Surrogate-model predictions

Calculations on the F_Si-Mn_i complex in silicon with estimated HSE06 yield a pair binding energy for a Fermi level at mid-gap of 1.88 eV.
With ML-predicted HSE06, we obtain for substitutional Ag on the Si sublattice paired with interstitial Si in alpha-quartz SiO2 (remark: shallow levels aren't counted) a -1/-2 thermodynamic level (from VBM) of 6.22 eV.
Calculations on the Sc_Zr-Mn_i pair in monoclinic ZrO2 with estimated HSE06 (remark: shallow levels aren't counted) yield a transition level above valence band (+1/0) of 2.98 eV.
Calculations on Ba on Ga's site next to Mg on Ga's site in wurtzite GaN with surrogate HSE06 (remark: shallow levels aren't counted) yield a ε(0/-1) referenced to the valence band edge of 1.03 eV.
Calculations on a complex of one O atom in an interstitial position and one Cr atom in an interstitial position at nearest-neighbour separation in monoclinic HfO2 with ML-HSE06 yield a stabilization energy of the pair in Cr_i(+2) + O_i(-2) → Cr_i–O_i(0) of 1.65 eV.
With ML-HSE06, we obtain for Be on Si's site next to P on Si's site in 3C-SiC a binding energy (positive if they attract) (between neutral defects) of 2.37 eV.
With ML-estimated HSE06, we obtain for C on Al's site next to Fe on Al's site in alpha-Al2O3 a binding energy with pair and constituents neutral of 1.79 eV.
With ML-estimated HSE06, we obtain for B at a Ga site paired with a Be atom occupying a Ga site in beta-Ga2O3 (C2/m) a binding energy (attraction positive) for B_Ga(0) + Be_Ga(-1) → B_Ga–Be_Ga(-1) of 0.01 eV.
With surrogate HSE06, we obtain for the La monovacancy with one Na atom in an interstitial position as its nearest neighbour in rhombohedral LaAlO3 (R-3c) a charge-neutral pair binding energy of 6.57 eV.
Calculations on a nearest-neighbor pair of Mn substituting for B and Be on the B site in BN (F-43m) with ML-HSE06 (remark: shallow levels aren't counted) yield a ε(-1/-2) above the valence band maximum of 3.95 eV.
With ML-predicted HSE06, we obtain for the O vacancy next to La on the Si sublattice in HfSiO4 (I41/amd) (remark: shallow levels aren't counted) a location of ε(0/-1) above the valence band edge of 4.53 eV.
With ML-predicted HSE06, we obtain for one Ge atom in place of a host Hf atom directly beside a single O vacancy in HfZrO4 (Pc) (an ordered alloy) a neutral-state association energy of 1.64 eV.